Estimates for ideal, clean interfaces

At the ML-r2SCAN+rVV10 level, Pm-3m ZrRu(100) on top of Pm-3m Cu3Au(100) shows an ideal work of separation (W_sep) of 3.63 J/m2.
At the ML-r2SCAN+rVV10 level, P213 PdGa(100) on top of Fd-3m MgCu2(100) shows an ideal work of separation (W_sep) of 2.76 J/m2.
At the ML-r2SCAN+rVV10 level, Pnma Ir3Si4(100) on top of P63/mmc Tm(0001) shows an ideal work of separation (W_sep) of 3.93 J/m2.
At the ML-r2SCAN+rVV10 level, Fd-3m ZrMo2(110) on P4/mmm PdHg(101) shows an ideal work of separation (W_sep) of 3.35 J/m2.
According to ML-r2SCAN+rVV10, P-3m1 HfTe2(0001) on top of Cmcm TiSi2(001) has an ideal work of separation (W_sep) of 0.53 J/m2.
According to ML-r2SCAN+rVV10, I41/amd YSi2(103) on top of Fm-3m Pb(100) has an ideal work of separation (W_sep) of 0.89 J/m2.
According to ML-r2SCAN+rVV10, Pnma Ni2Ge(100) on top of R-3m RbSmO2(10-14) (remark: this method failed a lab check: work of separation) has an ideal work of separation (W_sep) of 1.25 J/m2.
According to ML-r2SCAN+rVV10, Fm-3m ThN(100) on Fd-3m MgAl2O4(100) (remark: this method failed a lab check: work of separation) has an ideal work of separation (W_sep) of 2.42 J/m2.
According to ML-r2SCAN+rVV10, I41/amd ScPO4(100) on top of Cmc21 BaZnF4(010) has an ideal work of separation (W_sep) of 0.73 J/m2.
At the ML-r2SCAN+rVV10 level, R-3m PtCoO2(0001) on top of P63/mcm Nb5N6(10-10) shows an ideal work of separation (W_sep) of 5.66 J/m2.
At the ML-r2SCAN+rVV10 level, Im-3m Ta(111) on Pbcn W2C(010) shows an ideal work of separation (W_sep) of 6.08 J/m2.
According to ML-r2SCAN+rVV10, Pm-3m LaSn3(110) on top of Fd-3m Fe3O4(110) has an ideal work of separation (W_sep) of 1.59 J/m2.